{"formula": "Na0.5Ag0.5TaO3/Ba0.5Sr0.5Sn0.25Ti0.75O3 heterojunction, pseudomorphic on GdScO3(001)", "xc": "an ML model of a dielectric-dependent hybrid + SOC", "remark": "this method failed a lab check", "valence band discontinuity ΔEv (positive if higher in Na0.5Ag0.5TaO3) [eV]": 0.36}
{"formula": "β-AlGaO3/β-Al0.75In0.5Ga0.75O3 on β-Al0.5In0.25Ga1.25O3(−201)", "xc": "an ML model of a dielectric-dependent hybrid + SOC", "remark": "this method failed a lab check", "valence band discontinuity ΔEv (positive if higher in β-AlGaO3) [eV]": -0.43}
{"formula": "La0.5Bi0.5Lu0.5Y0.5O3/Ba0.5Pb0.5HfO3 on BaZrO3(001)", "xc": "an ML model of a dielectric-dependent hybrid + SOC", "remark": "this method failed a lab check", "valence band discontinuity ΔEv (positive if higher in La0.5Bi0.5Lu0.5Y0.5O3) [eV]": 0.38}
{"formula": "Sr0.5Pb0.5Sn0.5Ti0.5O3/BaTiO3 heterojunction, pseudomorphic on AgNbO3(001)", "xc": "an ML model of a dielectric-dependent hybrid + SOC", "remark": "this method failed a lab check", "valence band discontinuity ΔEv (positive if higher in Sr0.5Pb0.5Sn0.5Ti0.5O3) [eV]": 0.53}
{"formula": "SrHfO3/K0.5Ag0.5SbO3 heterojunction, pseudomorphic on La0.5Bi0.5Al0.25Sc0.75O3(001)", "xc": "an ML model of a dielectric-dependent hybrid + SOC", "remark": "this method failed a lab check", "valence band discontinuity ΔEv (positive if higher in SrHfO3) [eV]": -0.85}
{"formula": "β-Al0.75In0.5Ga0.75O3/β-AlIn0.25Ga0.75O3 heterojunction, pseudomorphic on β-AlIn0.5Ga0.5O3(001)", "xc": "an ML model of a dielectric-dependent hybrid + SOC", "remark": "this method failed a lab check", "valence band discontinuity ΔEv (positive if higher in β-Al0.75In0.5Ga0.75O3) [eV]": 0.19}
{"formula": "Ba0.5Sr0.5Hf0.5Sn0.5O3/LaScO3 heterojunction, pseudomorphic on Ba0.5Ca0.5TiO3(001)", "xc": "an ML model of a dielectric-dependent hybrid + SOC", "remark": "this method failed a lab check", "valence band discontinuity ΔEv (positive if higher in Ba0.5Sr0.5Hf0.5Sn0.5O3) [eV]": -0.73}
{"formula": "Y0.5Bi0.5Al0.5Lu0.5O3/AgTa0.25Sb0.75O3 heterojunction, pseudomorphic on SrTiO3(001)", "xc": "an ML model of a dielectric-dependent hybrid + SOC", "remark": "this method failed a lab check", "valence band discontinuity ΔEv (positive if higher in Y0.5Bi0.5Al0.5Lu0.5O3) [eV]": 0.72}
{"formula": "SrZr0.25Ge0.75O3/LaGa0.5Sc0.5O3 heterojunction, pseudomorphic on LaAl0.75In0.25O3(001)", "xc": "an ML model of a dielectric-dependent hybrid + SOC", "remark": "this method failed a lab check", "valence band discontinuity ΔEv (positive if higher in SrZr0.25Ge0.75O3) [eV]": -0.15}
{"formula": "β-Al1.25In0.25Ga0.5O3/β-AlIn0.25Ga0.75O3 on β-Al1.25In0.25Ga0.5O3(−201)", "xc": "an ML model of a dielectric-dependent hybrid + SOC", "remark": "this method failed a lab check", "valence band discontinuity ΔEv (positive if higher in β-Al1.25In0.25Ga0.5O3) [eV]": -0.08}
{"formula": "Sr0.5Pb0.5TiO3/BaSnO3 heterojunction, pseudomorphic on PrScO3(001)", "xc": "an ML model of a dielectric-dependent hybrid + SOC", "remark": "this method failed a lab check", "valence band discontinuity ΔEv (positive if higher in Sr0.5Pb0.5TiO3) [eV]": 1.54}
{"formula": "β-(Al0.625Ga0.375)2O3/β-(Al0.375Ga0.625)2O3 heterojunction, pseudomorphic on β-AlGaO3(010)", "xc": "an ML model of a dielectric-dependent hybrid + SOC", "remark": "this method failed a lab check", "valence band discontinuity ΔEv (positive if higher in β-Al1.25Ga0.75O3) [eV]": -0.10}
{"formula": "β-Al0.75In0.5Ga0.75O3/β-(In0.125Ga0.875)2O3 heterojunction, pseudomorphic on β-In0.25Ga1.75O3(−201)", "xc": "an ML model of a dielectric-dependent hybrid + SOC", "remark": "this method failed a lab check", "valence band discontinuity ΔEv (positive if higher in β-Al0.75In0.5Ga0.75O3) [eV]": 0.12}
{"formula": "BiScO3/BaSnO3 heterojunction, pseudomorphic on PbHfO3(001)", "xc": "an ML model of a dielectric-dependent hybrid + SOC", "remark": "this method failed a lab check", "valence band discontinuity ΔEv (positive if higher in BiScO3) [eV]": 1.21}
{"formula": "SrSnO3/Ba0.5Sr0.5TiO3 heterojunction, pseudomorphic on AgNbO3(001)", "xc": "an ML model of a dielectric-dependent hybrid + SOC", "remark": "this method failed a lab check", "valence band discontinuity ΔEv (positive if higher in SrSnO3) [eV]": -1.09}
{"formula": "β-Al0.75In0.25GaO3/β-Al0.75In0.5Ga0.75O3 heterojunction, pseudomorphic on β-Al1.25Ga0.75O3(−201)", "xc": "an ML model of a dielectric-dependent hybrid + SOC", "remark": "this method failed a lab check", "valence band discontinuity ΔEv (positive if higher in β-Al0.75In0.25GaO3) [eV]": -0.27}